Output of a DFT surrogate for real and hypothetical materials (not simulated directly):

Within ML-r²SCAN+rVV10, amorphous potassium boron silicon titanium oxide (K0.41B0.39Si0.15Ti0.05O1.19) (remark: a learned potential made the glass) is found to have an elastic modulus of 28.0 GPa.

Within ML-r²SCAN+rVV10, amorphous Si22Al18O37.8N22.2 (remark: a learned potential made the glass) is found to have an elastic modulus of 161 GPa.